Properties predicted by machine learning for real and hypothetical materials

When Co<sub>6</sub>Fe<sub>3</sub>Al<sub>8</sub>Mn<sub>3</sub>Mg<sub>4</sub> in P6<sub>3</sub>/mmc, #194 is calculated with ML-r2SCAN, the ω<sub>p</sub> is 2.25 eV.